Neural-network predictions for materials that may not exist (not calculations).

* Sr₂Bi [P6̄2m, No. 189]: ML-r²SCAN modulus of elasticity in shear 17 GPa
* LaAlGe [I41md]: ML-r²SCAN+rVV10 modulus of elasticity in shear 55 GPa
* La₂Ir₄GaAg₃ [P4̄m2, No. 115]: ML-r²SCAN modulus of elasticity in shear 32 GPa
* La₂Y₆InCoCu₆ [P4/mmm, No. 123]: ML-r²SCAN modulus of elasticity in shear 32 GPa
* HgIn₄As₅ [I4̄, No. 82]: ML-r²SCAN modulus of elasticity in shear 19 GPa
* Ni₂CrHf [Aem2, No. 39]: ML-r²SCAN modulus of elasticity in shear 68 GPa
* LaNiCuAl₅ [Imm2, No. 44]: ML-r²SCAN+rVV10 modulus of elasticity in shear 69 GPa
* NbI [I41md]: ML-r²SCAN modulus of elasticity in shear 15 GPa
* Ca₂Au₂Bi [Cmmm, No. 65]: ML-PBEsol modulus of elasticity in shear 23 GPa
* LiCd₂InS₄ [I4̄2m, No. 121]: ML-r²SCAN+rVV10 modulus of elasticity in shear 17 GPa
* RhInSn [F4̄3m, No. 216]: ML-r²SCAN modulus of elasticity in shear 34 GPa
* Sr2InAl2 [C2/m]: ML-r²SCAN modulus of elasticity in shear 25 GPa
* Na₃Y₃Sb₂Te₃ [P4₂/mnm, No. 136]: ML-r²SCAN+rVV10 modulus of elasticity in shear 27 GPa
* C₂H₄N₃O₄PZn [Pca2₁, No. 29]: ML-r²SCAN+rVV10 modulus of elasticity in shear 12 GPa
* Ca₄MgAl₁₀C₁₀ [R3m, No. 160]: ML-r²SCAN modulus of elasticity in shear 106 GPa
* ScSn4MoRh2 [I-4m2]: ML-PBEsol modulus of elasticity in shear 53 GPa
* ScIn₃S₆ [R3, No. 146]: ML-r²SCAN modulus of elasticity in shear 30 GPa
* Ag₂S₂O₇ [P1̄, No. 2]: ML-r²SCAN+rVV10 modulus of elasticity in shear 12 GPa
* Na₂MgO₂ [Immm, No. 71]: ML-r²SCAN+U modulus of elasticity in shear 33 GPa
* Li₂AgAs [Cmcm, No. 63]: ML-r²SCAN+rVV10 modulus of elasticity in shear 28 GPa
* C₂₀H₂₄Mo₂P₂O₈ [P1̄, No. 2]: ML-r²SCAN+rVV10 modulus of elasticity in shear 6 GPa
* ScZr5Ga6 [Immm]: ML-r²SCAN modulus of elasticity in shear 52 GPa
* LaCoO₃ [Pnma, No. 62]: ML-r²SCAN+U modulus of elasticity in shear 86 GPa
* ZrPt₅Sb [P4/mmm, No. 123]: ML-r²SCAN modulus of elasticity in shear 54 GPa